rhombohedral Y₂C(0001) with a tetragonal Sn(100) overlayer / ML-r2SCAN+rVV10 / contact potential: 0.07 eV
Mg12TiSi3Sn3B6 [Cmme] / ML-r2SCAN meta-GGA / resistivity times mean free path: 26.6 ×10⁻¹⁶ Ω m²
magnesium mercury telluride (Mg₂HgTe₃) [No. 43] / ML-r2SCAN meta-GGA / mean longitudinal polar phonon: 19.4 meV
zirconium titanium gallium phosphide (Zr₃Ti₃GaP₂) [No. 189] / ML-r2SCAN meta-GGA / elastic constant (C12): 89 GPa
In2Fe3RuO9 [P1] / ML-r2SCAN+U / distance to the next valence band of its spin: 0.265 eV
intermetallic ZnIn₂Sn [No. 123] / ML-r2SCAN meta-GGA / resistivity times mean free path: 7.6 ×10⁻¹⁶ Ω m²
KGe₄H₁₃S₃ [No. 70] / ML-r2SCAN+rVV10 / distance to the next valence band: 0.003 eV
calcium yttrium sulfide (CaY₃S₄) [No. 65] / ML-r2SCAN+rVV10 / elastic constant (C11): 178 GPa
rubidium iron oxide (Rb₆Fe₂O₅) [No. 225] / ML-r2SCAN+U+rVV10 / net magnetic moment: 0.000 μB/atom
intermetallic Sc₃Zr₁₃ [No. 72] / ML-r2SCAN meta-GGA / reflectance (450 nm): 56.5 %
intermetallic RuNb₅Mo₆ [No. 107] / ML-r2SCAN meta-GGA / plasmonic quality −ε1/ε2 at 633 nm: 0.19
gold niobium telluride (Au₃NbTe₄) [No. 215], tungsten incorporated on the niobium sublattice (W_{Nb}) / ML-HSE06 hybrid DFT (remark: further charges may be stable) / transition level below conduction band (+1/0): 0.67 eV